Crystal; Symmetry; Case; Theory; Remark; Result
trigonal Ba2MgIn4Sn2Pd; P-3m1, #164; -; ML-r2SCAN; -; estimated bandgap energy 0.00 eV
tetragonal FrPbCl3; P4/mbm, #127; substitutional sulfur impurity at the chlorine site; an ML model of the study of a defect (r²SCAN+rVV10, against HSE06's band edges); further charges may be stable; mid-gap defect formation energy in the most favourable chemical-potential limit 0.36 eV
La2H2TeS; P-3m1; -; ML-HSE06; -; static dielectric constant 16.9
triclinic Zn2CdSnGe3Se7(001) slab; P-1, #2; from the bulk band edges; ML-HSE06; -; ionization potential 5.20 eV
tetragonal Ni2Rh9Ir(201) slab; P4/mmm, #123; -; ML-r2SCAN; -; specific surface energy 2.36 J/m^2
orthorhombic Pb6O4(YO3)(NO3); Pmmn, #59; -; ML-r²SCAN+rVV10; -; valence-band hole effective mass 3.22 m₀
CoGa3–c-BN(001) interface; -; -; ML-r²SCAN with HSE06 band edges; this method failed a lab check; n-SBH 3.19 eV
C17H22N2O2; P1; -; ML-r²SCAN+rVV10; -; electron effective mass 7.0 m₀
CaSn7Nb8O28; C2; -; ML-r2SCAN; -; static dielectric constant 46.4
triclinic MnH18C11S3N6; P1, #1; -; ML-HSE06+D3; -; E_f -0.09 eV atom⁻¹
Cs2S2Te6; P63mc; (11-20) surface, from the bulk band edges; ML-r2SCAN; -; ionization potential 4.43 eV
amorphous Fe55B39Hf6; -; -; ML-r2SCAN; a learned potential made the glass; mass per unit volume 7.82 g/cc